Machine-learning estimates for known or invented materials (not simulated directly)

Within ML-r²SCAN, the interface between BiGa and amorphous ZrO2, interfacial oxygen 7 nm⁻² (remark: a learned potential made the glass; this method failed a lab check) is found to have an EWF of 4.60 eV.